ML-r2SCAN predicts that the Cu–Ge antisite pair in NiCu₄Ge in P4/nmm (charge: 0) has an energy required to interchange two atoms on nearby lattice sites of 0.24 eV.